cubic ThGe(100) deposited on cubic Pd(100) / ML-r2SCAN+rVV10 (remark: this method failed a lab check) / work of separation per unit area 3.84 J/m^2